Predictions of a model fitted to DFT for materials that may not exist:

Compound; Method; Remark; E_form [eV/atom]
amorphous As47S42Ge11; ML-r2SCAN+D3; a learned potential made the glass; -0.06
amorphous SiO2–Al2O3–SrO (50 mol% SiO2, 19 mol% Al2O3, 31 mol% SrO); ML-r²SCAN; a learned potential made the glass; -3.13
amorphous Ti0.66Ga0.34O0.95N0.58; ML-r²SCAN; a learned potential made the glass; -1.92
amorphous SiO2–Sc2O3–Al2O3 (70.1 mol% SiO2, 26.6 mol% Sc2O3, 3.2 mol% Al2O3); ML-r²SCAN; a learned potential made the glass; -3.21
amorphous Si0.79Al0.11Sc0.1O1.24N0.44; ML-r²SCAN; a learned potential made the glass; -2.44
amorphous Sb57Ta43 oxide; ML-r²SCAN; a learned potential made the glass; -2.21
amorphous Se72Ge21Te7; ML-r2SCAN+D3; a learned potential made the glass; -0.09
amorphous Si68Sr21Ta7Mg4 oxynitride with 23% N; ML-r²SCAN; a learned potential made the glass; -2.54